Estimated by a model fitted to DFT

When Pd3Te2(010)/calcium(100) is calculated with surrogate r²SCAN+rVV10, the work of separation per unit area is 2.73 J m⁻².

We ran surrogate r²SCAN+rVV10 on palladium thiophosphate (0001)/cadmium fluoride (111) and found that its work of separation per unit area is 0.13 J m⁻².

When indium monoselenide (0001) (P6_3/mmc)/aluminum phosphide (111)B is calculated with surrogate r²SCAN+rVV10, the work of separation per unit area is 0.21 J m⁻².

When MgPd(110)/TaRuSb(110) is calculated with surrogate r²SCAN+rVV10 (remark: this method failed a lab check: work of separation), the work of separation per unit area is 2.98 J m⁻².

When Ta3Al2C(100)/monoclinic HZO(001) [ferroelectric hafnia (100)] is calculated with surrogate r²SCAN+rVV10 (remark: this method failed a lab check: work of separation), the work of separation per unit area is 2.39 J m⁻².

When CuAu(101) on top of lithium phosphate (010) is calculated with surrogate r²SCAN+rVV10 (remark: this method failed a lab check: a work of adhesion's change between two substrates), the interface separation energy is 0.59 J m⁻².

When aluminum(001) on top of N-terminated Ti3AlN(111) is calculated with surrogate r²SCAN+rVV10 (remark: this method has passed no lab check, and failed one on pairs that react), the interface separation energy is 2.4 J m⁻².

We ran surrogate r²SCAN+rVV10 on Fm-3m Cu(100) on Pm-3m TiIr3(100) and found that its work of separation per unit area is 4.02 J m⁻².

When nickel(111)/aluminum antimonide (110) is calculated with surrogate r²SCAN+rVV10 (remark: this method failed a lab check: work of separation), the work of separation per unit area is 2.26 J m⁻².

We ran surrogate r²SCAN+rVV10 on ZrCoBi(100)/zinc telluride (110) and found that its work of separation per unit area is 1.04 J m⁻².

When silver(100)/cadmium germanium arsenide (110) is calculated with surrogate r²SCAN+rVV10 (remark: this method failed a lab check: work of separation), the work of separation per unit area is 1.3 J m⁻².

When yttrium dihydride (111)/ErMg(100) is calculated with surrogate r²SCAN+rVV10, the work of separation per unit area is 1.56 J m⁻².